Estimates, from a fitted model

# ML-estimated θ_D [kelvin]; ML-estimated Young's modulus [GPa]; ML-estimated energy of formation [eV/atom]; ML-estimated highest Raman-active frequency [wavenumbers]; ML-estimated melting point [K]
Ca3Eu6Mn6In4P14 is 275 90 -1.00 330 1400
TlV₂ is 306 160 0.13 280 1500
CaFe₂Ge₂ is 338 110 -0.36 280 1400
Er₀.₉₇Ho₀.₀₃ is 189 70 -0.09 130 1700
BaCoAsF is 297 90 -1.92 310 1400
La₀.₉₈Bi₀.₀₂In₄Ga is 210 67 -0.39 180 960
LiTaSe₂ is 293 110 -1.16 360 1600
La₃Ni₂B₂N₂.₁Ga₀.₈ is 332 160 -0.98 830 1700